* nickel monoaluminide (110)/tin dioxide (100) (rutile type) stack: ML-r²SCAN+rVV10 with HSE06 band edges n-type Schottky barrier -0.47 eV
* scandium trialuminide (111)/hafnium oxide (110) (polar orthorhombic hafnia structure) stack: ML-r²SCAN+rVV10 with HSE06 band edges n-type Schottky barrier 1.97 eV
* Pd(111) on ThO2(111) (fluorite structure): ML-r²SCAN+rVV10 with HSE06 band edges n-type Schottky barrier 3.15 eV
* palladium(111)/hafnium silicate (101) (zircon type) stack: ML-r²SCAN+rVV10 with HSE06 band edges n-type Schottky barrier 4.53 eV
* titanium aluminide (101)/gallium oxide (010) (β-gallia structure) stack: ML-r²SCAN+rVV10 with HSE06 band edges n-type Schottky barrier 0.39 eV
* NiAl(110) on SiO2(110) (rutile structure): ML-r²SCAN+rVV10 with HSE06 band edges n-type Schottky barrier 3.43 eV
* Ga(010) on ZnO(10−10) (wurtzite structure): ML-r²SCAN+rVV10 with HSE06 band edges n-type Schottky barrier -0.09 eV
* RuAl(110) on LaGaO3(010) (orthorhombic perovskite structure): ML-r²SCAN+rVV10 with HSE06 band edges n-type Schottky barrier 2.48 eV
* gold(001)/Ca-terminated calcium stannate (010) (orthorhombic perovskite type) stack: ML-r²SCAN+rVV10 with HSE06 band edges n-type Schottky barrier 1.45 eV
* antimony(0001)/Zr-terminated calcium zirconate (010) (orthorhombic perovskite type) stack: ML-r²SCAN+rVV10 with HSE06 band edges n-type Schottky barrier 3.02 eV
* platinum(001)/barium oxide (110) (rock salt type) stack: ML-r²SCAN+rVV10 with HSE06 band edges n-type Schottky barrier 1.31 eV
* scandium(0001)/zinc metatitanate (0001) (ilmenite type) stack: ML-r²SCAN+rVV10 with HSE06 band edges n-type Schottky barrier 0.69 eV
* Nb(110) on HfGeO4(001) (scheelite structure): ML-r²SCAN+rVV10 with HSE06 band edges n-type Schottky barrier 1.83 eV
* platinum(111)/disilicon dinitride oxide (110) (sinoite type) stack: ML-r²SCAN+rVV10 with HSE06 band edges n-type Schottky barrier 4.70 eV
* Pt(111) on KBr(001) (rock salt structure): ML-r²SCAN+rVV10 with HSE06 band edges n-type Schottky barrier 3.06 eV
* Sb(0001) on CaWO4(001) (scheelite structure): ML-r²SCAN+rVV10 with HSE06 band edges n-type Schottky barrier 1.40 eV
* titanium nitride (001)/gallium nitride (11−20) (wurtzite type) stack: ML-r²SCAN+rVV10 with HSE06 band edges n-type Schottky barrier 0.78 eV
* silver(111)/YLF(112) (scheelite type) stack: ML-r²SCAN+rVV10 with HSE06 band edges n-type Schottky barrier 4.11 eV
* ruthenium(0001)/magnesium tungstate (010) (wolframite type) stack: ML-r²SCAN+rVV10 with HSE06 band edges n-type Schottky barrier 0.70 eV
* platinum(111)/La-terminated lanthanum oxyorthosilicate (010) (X1 oxyorthosilicate type) stack: ML-r²SCAN+rVV10 with HSE06 band edges n-type Schottky barrier 3.38 eV
* aluminum(001)/Mg-terminated potassium magnesium fluoride (001) (cubic perovskite type) stack: ML-r²SCAN+rVV10 with HSE06 band edges n-type Schottky barrier 3.97 eV
* sodium(110)/molybdenum trioxide (100) (molybdite type) stack: ML-r²SCAN+rVV10 with HSE06 band edges n-type Schottky barrier 0.29 eV
* molybdenum(110)/aluminum nitride (11−20) (wurtzite type) stack: ML-r²SCAN+rVV10 with HSE06 band edges n-type Schottky barrier 2.68 eV
* copper(111)/lanthanum indate (001) (orthorhombic perovskite type) stack: ML-r²SCAN+rVV10 with HSE06 band edges n-type Schottky barrier 1.62 eV